Estimated by a model fitted to DFT

Calculations on Ni_C bound to a nearest-neighbour C vacancy in charge state 0 in 3C-SiC with ML-predicted HSE06 yield a migration enthalpy of 4.79 eV. Calculations on Ti_i in charge state +2 in silicon with ML-HSE06 yield a long-range migration barrier of 1.56 eV. With ML-predicted r2SCAN, we obtain for migration of interstitial Fe in GeO2 (space group P42/mnm) (rutile, charge 0) an energy barrier for diffusion (excluding formation) of 0.36 eV.